{"compound": "P-3m1 CaO2H2(0001)/P-3m1 SrMg2As2(0001)", "method": "ML-r²SCAN+rVV10 with HSE06 band edges", "VBO (film relative to the substrate) [eV]": -4.10}
{"compound": "Cmcm Al2TiO5(010) on C2/c Y2MoO6(100)", "method": "ML-r²SCAN+rVV10 with HSE06 band edges", "VBO (film relative to the substrate) [eV]": -0.91}